Approximate values from a learned model

formula & symmetry & system & theory & remark & result \\
\hline
Ca$_{4}$Zn$_{3}$F$_{14}$ & P$\bar{6}$2m & - & ML-DFT (r2SCAN) & - & E$_{f}$ -3.5 eV per atom \\
MgIn$_{2}$GeN$_{4}$ & I$\bar{4}$2m & vanadium-on-germanium substitution & an ML model of the study of a defect (r²SCAN, against HSE06's band edges) & further charges may be stable & ΔE$_{f}$ of the defect at midgap under optimal growth conditions for its formation -0.7 eV \\
TiB (001) on a Co$_{2}$Al$_{9}$ (001) substrate & - & - & ML-r²SCAN+rVV10 & this method failed a lab check & ideal work of separation 4.0 J/m2 \\
In0.6875Al0.3125As0.6875P0.3125/In0.75Al0.25P on In0.375Al0.625As(001) & - & - & ML-HSE06 with spin–orbit coupling & this method failed a lab check & CBO (second layer − the first layer) 0.2 eV \\